ML estimates (not first-principles results).

1. Th₃P₂N₂ (R-3m), interstitial thorium diffusion, ion charge: 3, path: the easiest: ML-HSE06 on a learned potential's paths barrier height for migration 1.62 eV
2. WO₃(001) grown on LiF(100): ML-r2SCAN+rVV10 with HSE06 band edges E_v(WO₃) - E_v(LiF) 0.35 eV